Learned estimates of DFT results (not calculations).

ML-r2SCAN run on IrGe (No. 227) finished: bulk/shear modulus ratio = 3.03
ML-r2SCAN run on Sb3MnRh2 (No. 227) finished: bulk/shear modulus ratio = 2.56
ML-r2SCAN run on Pt4Cu3Sn (P1) finished: bulk/shear modulus ratio = 3.47
ML-r2SCAN run on ScPt7 (Fm-3m) finished: bulk/shear modulus ratio = 3.39
ML-r2SCAN run on Sc4Rh3Ag (R-3m) finished: bulk/shear modulus ratio = 3.23
ML-r2SCAN+rVV10 run on Zn3Cd9Hg4Se16 (P3) finished: bulk/shear modulus ratio = 3.55
ML-r2SCAN run on Sc3Al4Co5Ge2B4 (No. 71) finished: bulk/shear modulus ratio = 1.40
ML-r2SCAN run on TbCuAl (No. 12) finished: bulk/shear modulus ratio = 1.97